Crystal & Functional & Remark & Mass density ρ$_m$ [g/cm3] \\
\hline
a-In$_{0.16}$Ge$_{0.22}$Sb$_{0.3}$Se$_{0.32}$ & ML-r2SCAN+rVV10 & a learned potential made the glass & 5.61 \\
amorphous S43Te31Al15Zn11 oxide & ML-r2SCAN+rVV10 & a learned potential made the glass & 4.01 \\
a-Ge$_{0.23}$Si$_{0.07}$As$_{0.33}$Sb$_{0.37}$ & ML-r2SCAN+rVV10 & a learned potential made the glass & 5.40 \\
a-ZrAlO$_x$N$_y$ (Zr:Al = 81:19, O:N = 70:30) & ML-r2SCAN+rVV10 & a learned potential made the glass & 5.22 \\
a-In$_{0.51}$Ti$_{0.38}$Hf$_{0.11}$O$_{1.745}$ & ML-r2SCAN+rVV10 & a learned potential made the glass & 6.20 \\
amorphous Ca52Mg48 oxide & ML-r2SCAN+rVV10 & a learned potential made the glass & 2.91 \\
a-Ag–Se (60 at.% Ag and 40 at.% Se) & ML-r2SCAN+rVV10 & a learned potential made the glass & 7.45 \\
a-Zr$_{0.19}$Sb$_{0.25}$Te$_{0.37}$Se$_{0.19}$ & ML-r2SCAN+rVV10 & a learned potential made the glass & 5.59 \\
a-Ti$_{0.6}$Bi$_{0.21}$Ta$_{0.1}$Al$_{0.09}$O$_{1.9}$ & ML-r2SCAN+rVV10 & a learned potential made the glass & 5.63 \\
amorphous Ti64Ta26Sc10 & ML-DFT (r2SCAN) & a learned potential made the glass & 7.48 \\
a-HfSiO$_x$N$_y$ (Hf:Si = 78:22, O:N = 80:20) & ML-r2SCAN+rVV10 & a learned potential made the glass & 8.23 \\
a-Si$_{0.51}$Al$_{0.44}$Zn$_{0.05}$O$_{1.73}$ & ML-r2SCAN+rVV10 & a learned potential made the glass & 2.65 \\